| crystal | space group | system | theory | result |
|---|---|---|---|---|
| Cu2LaSi2 | I4/mmm | - | ML-r²SCAN | phonon-limited resistivity at 300 K 13 μΩ cm |
| Ga6Cd3Rb4Te14Se6 | Pmn21 | carriers: electrons | ML-HSE06 with spin-orbit coupling where it matters, over all directions | mean electron effective mass 0.6 m_e |